Machine-learning estimates, not calculations

According to ML-r2SCAN+rVV10, molybdenum phosphide (10-11) on a tin selenide (100) (Pnma) substrate (remark: this method failed a lab check: work of separation) has an interfacial work of separation of 1.57 J/m².
At the ML-r2SCAN+rVV10 level, Ti3AlN(100) on a cubic strontium zirconate (100) substrate (remark: this method failed a lab check: work of separation) shows an interfacial work of separation of 2.7 J/m².
According to ML-r2SCAN+rVV10, Ir3Si4(100) on a calcium bromide (100) substrate (remark: this method failed a lab check: work of separation) has an interfacial work of separation of 0.47 J/m².
According to ML-r2SCAN+rVV10, scandium monosilicide (010) on a strontium sulfide (100) substrate (remark: this method failed a lab check: work of separation) has an interfacial work of separation of 0.61 J/m².
At the ML-r2SCAN+rVV10 level, copper(100) on a BaCu2O2(001) substrate (remark: this method failed a lab check: work of separation) shows an interfacial work of separation of 1.45 J/m².
At the ML-r2SCAN+rVV10 level, titanium dioxide (101) (I41/amd) on a Sb2Te2Se(0001) substrate shows an interfacial work of separation of 0.26 J/m².
At the ML-r2SCAN+rVV10 level, lanthanum bismuthide (100) on a SrMg2Bi2(10-11) substrate (remark: this method failed a lab check: work of separation) shows an interfacial work of separation of 0.85 J/m².
At the ML-r2SCAN+rVV10 level, magnesium(0001) on a zinc aluminum selenide (100) substrate (remark: this method failed a lab check: work of separation) shows an interfacial work of separation of 0.52 J/m².
According to ML-r2SCAN+rVV10, PdHg(110) on a chromium monoboride (021) substrate has an interfacial work of separation of 3.07 J/m².
According to ML-r2SCAN+rVV10, Pnma Ca2Ge(100) on I4/mmm Li2CN2(101) has an interfacial work of separation of 0.64 J/m².
At the ML-r2SCAN+rVV10 level, niobium monoxide (100) on an iron platinum (101) substrate shows an interfacial work of separation of 3.92 J/m².
According to ML-r2SCAN+rVV10, PrMg2(100) on a vanadium nitride (100) substrate has an interfacial work of separation of 2.03 J/m².